Calculated results with some random noise added

2H-WS2 (P63/mmc), nearest-neighbor pair of a V_S vacancy and substitutional nitrogen on the sulfur sublattice
functional: approximate HSE06
complex binding energy, N_S(0) + v_S(0) + h⁺ → N_S–v_S(+1): 0.84 eV

c-Si, nearest-neighbour pair of an extra N atom between lattice sites and Bi at a site normally held by Si
functional: approximate HSE06
neutral binding energy: 1.43 eV

rutile SnO2, Nb_Sn-Zn_Sn complex
functional: approximate HSE06
energy lowering upon pairing, Nb_Sn(+1) + Zn_Sn(0) → Nb_Sn–Zn_Sn(+1): 0.24 eV

GaN (P63mc), interstitial Ag atom with charge +1, wurtzite
functional: approximate r2SCAN
long-range migration barrier (within the (0 0 1) plane): 0.63 eV

monoclinic ZrO2, Hf on the Zr sublattice as a nearest neighbour of one Al atom in place of a host Zr atom
functional: approximate HSE06
binding energy with pair and constituents neutral: -0.2 eV

corundum (Al2O3), Ge on the Al sublattice as a nearest neighbour of La occupying one Al site
functional: approximate HSE06
+1/-1 charge-state transition energy above the VBM: 5.75 eV

β-Ga2O3, single Hf atom replacing Ga as a nearest neighbour of the Be_Ga substitutional defect
functional: approximate HSE06
binding energy for E_F pinned at the host's own trapped hole's level: 0.04 eV

CuAu-I ordered InGaAs2 (P-4m2), nearest-neighbour configuration of a single H interstitial and Zn at a site normally held by Ga, an ordered alloy
functional: approximate HSE06
binding energy for all-neutral constituents: 0.86 eV

CaF2 (Fm-3m), interstitial H next to interstitial H
functional: approximate HSE06
binding energy (positive if they attract) (H_i(-1) + H_i(+1) → H_i–H_i(0)): 4.01 eV

orthorhombic Si2N2O, 0 state of interstitially diffusing Pt
functional: approximate HSE06
migration barrier (along [0 0 1]): 0.21 eV

cubic GaP, Te occupying one P site and Si at a site normally held by Ga side by side
functional: approximate HSE06
binding energy at E_F = the conduction band's bottom: 1.13 eV

zinc-blende GaAs, Ga occupying one As site with an extra H atom between lattice sites as its nearest neighbour
functional: approximate HSE06
binding energy of the 0 complex: 1.52 eV

zinc-blende SiGe, Sn at a site normally held by Ge as a nearest neighbour of the V_Si defect, an ordered alloy
functional: approximate HSE06
position of the -1/-2 level above the VBM: 1.01 eV

2H-AlN, Li on Al's site next to interstitial H
functional: approximate HSE06
binding energy (attraction positive) for Li_Al(-2) + H_i(-1) → Li_Al–H_i(-3): -1.3 eV

bixbyite In2O3, complex of substitutional C on the O sublattice and Ge in place of one In atom
functional: approximate HSE06
remark: at or just beyond a band edge in HSE06
transition level above valence band (+3/0): 2.92 eV

bulk 2H-MoS2, Cl_S-P_S complex
functional: approximate HSE06
ε(0/-1) referenced to the valence band edge: 1.38 eV

hexagonal La2O3, nearest-neighbour pair of Si substituting for La and one Al atom in place of a host La atom
functional: approximate HSE06
binding energy (positive if they attract) (between neutral defects): 0.13 eV

cubic Sc2O3, Mg on Sc's site next to Mg on Sc's site
functional: approximate HSE06
remark: the host may rearrange around Mg_Sc–Mg_Sc(+1)
transition level above valence band (+1/0): 0.48 eV

alpha-quartz SiO2 (P3221), Sn_Si-Zr_Si pair
functional: approximate HSE06
remark: the host may rearrange around Sn_Si–Zr_Si(-1)
binding energy of the pair in charge state -1: 0.18 eV

4H-SiC, N on C's site next to a vacancy of C
functional: approximate HSE06
+1/0 level relative to the VBM: 1.82 eV

hafnon (HfSiO4), Al on Si's site next to Y on Hf's site
functional: approximate HSE06
transition level below conduction band (-1/-2): 5.88 eV

monoclinic HfO2, N interstitial beside a Nb atom occupying a Hf site
functional: approximate HSE06
remark: Nb_Hf–N_i(-2) can rearrange into a lower defect; Nb_Hf–N_i can rearrange into a lower defect
0/-2 thermodynamic level (from VBM): 3.65 eV

zinc-blende InP, one Se atom in place of a host P atom with the Mg_In substitutional defect as its nearest neighbour
functional: approximate HSE06
energy gain upon Mg_In(-1) + Se_P(+1) → Mg_In–Se_P(0): 0.95 eV

C (Fd-3m), nearest-neighbour pair of substitutional P on the C site and Be on the C sublattice
functional: approximate HSE06
binding energy with pair and constituents neutral: 5.4 eV

diamond-cubic Ge, nearest-neighbor pair of a Sb_Ge substitution and B on the Ge site
functional: approximate HSE06
fixed-charge binding energy (q = 0): 0.17 eV

HfZrO4 (Pc), single Y atom replacing Hf adjacent to the Y_Hf substitutional defect, an ordered alloy
functional: approximate HSE06
0/-2 level, VBM-referenced: 0.7 eV

C-type Y2O3, Hf_Y substitution paired with an O_i interstitial
functional: approximate HSE06
binding energy (Fermi level at mid-gap): 0.77 eV

α-quartz GeO2 (P3121), vacant Ge site beside P on the Ge site
functional: approximate HSE06
remark: the host may rearrange around P_Ge–v_Ge(0); P_Ge–v_Ge can rearrange into a lower defect
ε(0/-1) above the valence band maximum: 2.52 eV

Cu2O, 0 state of He_i, cuprite
functional: approximate r2SCAN
migration barrier (in all three dimensions): 0.07 eV

ZnS (F-43m), interstitial Sb atoms carrying total charge +1, zinc-blende
functional: approximate HSE06
migration barrier (in all three dimensions): 0.81 eV

InGaZnO4 (P2/m), Sn on In's site next to interstitial O, an ordered alloy
functional: approximate HSE06
binding energy for all-neutral constituents: 0.3 eV

CdTe (F-43m), Li migration by the vacancy mechanism, zinc-blende, on Cd's site, paired with a vacancy of Cd, charge -3
functional: approximate HSE06
remark: The guest and the vacancy have formal charges of one sign, so they may repel, and be kept together only by the definition
activation energy for migration (in all three dimensions): 1.2 eV